Output of a DFT surrogate for possibly hypothetical materials (not calculations):

When orthorhombic BiCuScSeTe₂ (space group Cmcm, orthorhombic) is calculated with ML-r2SCAN+rVV10, the shear elastic modulus is 25.1 GPa.
When orthorhombic GeTi (space group Pnma, orthorhombic) is calculated with ML-r2SCAN, quasi-harmonic to first order, the αV/3 at 300 K (r2SCAN) is 9.9 10⁻⁶/K.
We ran ML-HSE06 on Tl2MnSiTe4 (space group I-42m) and found that its estimated Eg is 1.08 eV.
We ran ML-r2SCAN with HSE06 band edges on Mn on Al's site in Al2SiO5 (space group Pnnm) (in the growth that favours it most) (remark: further charges may be stable) and found that its formation energy (EF = Eg/2) is 0.14 eV.
We ran ML-r2SCAN with HSE06 band edges on the Ni₃Sb/c-BN (001) interface (remark: this method failed a lab check) and found that its n-type barrier height is 3.46 eV.
When the (101̄1) face of rhombohedral Pb₂SSe (space group R3̄m, rhombohedral) is calculated with ML-r²SCAN, the surface energy σ is 0.31 J/m^2.
When a-Si₀.₈₂Y₀.₁₈O₀.₉₃₅N₀.₆₅ is calculated with ML-r2SCAN+rVV10 (remark: a learned potential made the glass), the formation energy relative to the pure elements is -2.27 eV atom⁻¹.
When nickel containing dissolved hydrogen at 500 kelvin is calculated with ML-r²SCAN, the Gibbs free energy of grain boundary segregation is -0.29 eV.